Properties predicted by machine learning for real and hypothetical materials.

formula  space group  functional  result
HfScPaMn2Zn17  #221  ML-r²SCAN  real part of the dielectric function at 633 nm -3.6
Nb10Te8MoW  #1  ML-r2SCAN+rVV10  D_calc 8.18 g/cm3
Sn2GaSbS5  #62  ML-r2SCAN + spin-orbit coupling  r²SCAN bandgap including SOC 1.37 eV
ScTi2Pd9  P4/mmm  ML-r²SCAN  solar absorptance αs (opaque) 40.0 %
sodium cobalt oxide  #166  ML-r2SCAN+U shifted to the HSE06 gap  birefringence in the long-wavelength limit 0.245
C8H12F6N4O6Se2Zn  #2  ML-r2SCAN+rVV10  Debye temperature 274 K
BaTh2CoN4  #63  ML-r²SCAN  hole effective mass along the c axis 4.0 mₑ
Pd5Cu  #65  ML-r²SCAN  product of resistivity and mean free path 7.3 ×10⁻¹⁶ Ω m²